Machine-learning estimates, not calculations

At the surrogate HSE06 level, the Cr–Ta complex (Crᵢ–Ta_Ga) in CuAu-type In₀.₅Ga₀.₅As (an ordered alloy) shows an E_b (positive means attraction) for Ta_Ga⁺¹ + Crᵢ⁺¹ ⇌ (Ta_Ga–Crᵢ)⁺² of 0.17 eV.
At the estimated HSE06 level, Be on Ga's site next to interstitial N in beta-Ga2O3 in C2/m shows an E_b (positive means attraction) for Be_Ga⁻¹ + Nᵢ⁰ ⇌ (Be_Ga–Nᵢ)⁻¹ of 0.46 eV.
According to ML-HSE06, the Na–In complex (Naᵢ–In_Ga) in GaN (gallium(III) nitride) has an E_b (positive means attraction) for n-type limit, E_F = E_c of 0.07 eV.
At the ML-predicted HSE06 level, the C–F complex (Cᵢ–F_As) in GaAs (gallium(III) arsenide) (remark: shallow levels aren't counted) shows a (0/−1) charge transition level above the VBM of 1.21 eV.
At the surrogate HSE06 level, the Sr–Mo complex (Sr_La–Mo_La) in hexagonal lanthana in P3̄m1 shows an E_b (positive means attraction) for Mo_La⁻¹ + Sr_La⁻¹ ⇌ (Mo_La–Sr_La)⁻² of 0.03 eV.
According to ML-predicted r2SCAN, diffusion of the K_Al-Vac_Al complex in Al₂O₃ (aluminum oxide) in R3̄c (corundum, q = -5) has a migration barrier of 2.62 eV.
At the ML-r2SCAN level, Cr hopping between interstitial positions in Ge (germanium) (q = +3) shows a migration barrier of 0.97 eV.
According to ML-predicted HSE06, the Ni–Be complex (Niᵢ–Be_In) in bixbyite indium(III) oxide in Ia3̄ (remark: shallow levels aren't counted) has a (+2/+1) charge transition level above the VBM of 0.25 eV.
At the surrogate HSE06 level, Ba on Cu's site next to In on Cu's site in Cu2O in Pn-3m (remark: shallow levels aren't counted) shows a (+2/+1) charge transition level above the VBM of 0.72 eV.
According to ML-estimated HSE06, the Li–C complex (Liᵢ–Cᵢ) in cubic boron nitride (remark: shallow levels aren't counted) has a (0/−1) charge transition level below the CBM of 2.22 eV.
According to surrogate HSE06, Mn on Ga's site next to N on O's site in InGaZnO4 in P2/m (an ordered alloy) has an E_b (positive means attraction) for E_F = E_v + E_g/2 of 0.07 eV.
According to ML-HSE06, the Mg–B complex (Mg_Hf–B_Zr) in ordered Hf₀.₅Zr₀.₅O₂ in Pc (an ordered alloy) (remark: shallow levels aren't counted) has a (−1/−3) charge transition level above the VBM of 1.72 eV.
At the ML-estimated r2SCAN level, Si migration by the vacancy mechanism in AlAs in F-43m (zinc-blende, on Al's site, paired with a vacancy of Al, charge -2) shows a migration barrier of 2.33 eV.
According to estimated HSE06, the Na–B complex (Na_Si–B_Si) in beta-silicon nitride has an E_b (positive means attraction) for B_Si⁰ + Na_Si⁰ ⇌ (B_Si–Na_Si)⁰ of 1.48 eV.
According to ML-predicted HSE06, the Sn–C complex (Sn_Al–C_Al) in AlN (aluminum nitride) (remark: shallow levels aren't counted) has a (+1/0) charge transition level above the VBM of 3.38 eV.
At the ML-HSE06 level, the Fe–Se complex (Feᵢ–Se_Si) in Si (silicon) shows an E_b (positive means attraction) for Se_Si⁺¹ + Feᵢ⁰ ⇌ (Se_Si–Feᵢ)⁺¹ of 0.43 eV.
According to ML-r2SCAN, diffusion of the I_O-Vac_O complex in HfO₂ (hafnia) in Pca2₁ (polar orthorhombic, q = +1) has a migration barrier of 2.9 eV.
At the ML-predicted r2SCAN level, diffusion of the Ba_Zr-Vac_Zr complex in ZrN (zirconium mononitride) in Fm3̄m (rock-salt) shows a migration barrier of 4.04 eV.
According to ML-estimated HSE06, a vacancy of Mg next to a vacancy of Mg in MgO in Fm-3m has an E_b (positive means attraction) for Vac_Mg⁰ + Vac_Mg⁰ ⇌ (Vac_Mg–Vac_Mg)⁰ of 1.71 eV.
According to ML-predicted HSE06, the Be–Ba complex (Be_Hf–Ba_Si) in hafnon (hafnium orthosilicate) has an E_b (positive means attraction) for Ba_Si⁰ + Be_Hf⁻¹ ⇌ (Ba_Si–Be_Hf)⁻¹ of 2.89 eV.
According to ML-predicted HSE06, the Pt–La complex (Pt_Si–La_C) in 4H-silicon carbide has an E_b (positive means attraction) for E_F = E_v + E_g/2 of 2.4 eV.
At the ML-estimated r2SCAN level, Ti hopping between interstitial positions in C (carbon) in Fd3̄m (diamond-cubic, q = +2) shows a migration barrier of 2.34 eV.
At the estimated HSE06 level, Na on Ge's site next to interstitial Na in alpha-quartz GeO2 in P3121 shows an E_b (positive means attraction) for neutral defects of 5.65 eV.
At the ML-HSE06 level, Mg on Sc's site next to Re on Sc's site in cubic Sc2O3 in Ia-3 shows an E_b (positive means attraction) for n-type limit, E_F = E_c of -0.39 eV.
At the estimated r2SCAN level, P migration by the interstitial mechanism in GaSb in F-43m (zinc-blende, charge +1) shows a migration barrier of 0.53 eV.
At the surrogate HSE06 level, a complex of a vanadium interstitial and Si-site B in alpha-quartz silicon dioxide in P3₂21 shows an E_b (positive means attraction) for B_Si⁻¹ + vanadiumᵢ⁻¹ ⇌ (B_Si–vanadiumᵢ)⁻² of -0.39 eV.
According to surrogate HSE06, B on Zr's site next to interstitial Be in monoclinic ZrO2 in P21/c (remark: shallow levels aren't counted) has a (−1/−2) charge transition level above the VBM of 5.03 eV.
At the ML-predicted r2SCAN level, I hopping between interstitial positions in YOF (yttrium oxyfluoride) in R3̄m (rhombohedral, q = +1) shows a migration barrier of 1.31 eV.
At the ML-estimated HSE06 level, the Ni–Li complex (Niᵢ–Liᵢ) in fluorite calcium fluoride (remark: shallow levels aren't counted) shows a (+1/0) charge transition level below the CBM of 1.37 eV.
At the ML-HSE06 level, the Sc–Hf complex (Sc_Be–Hf_Be) in bromellite (beryllia) (remark: shallow levels aren't counted) shows a (0/−1) charge transition level above the VBM of 7.44 eV.
According to ML-predicted r2SCAN, diffusion of the Nb_In-Vac_In complex in InP (indium(III) phosphide) (q = -1) has a migration barrier of 1.76 eV.
At the estimated HSE06 level, Ag hopping between interstitial positions in ZrSiO₄ (zirconium orthosilicate) in I4₁/amd (zircon-type, q = 0) shows a migration barrier of 0.07 eV.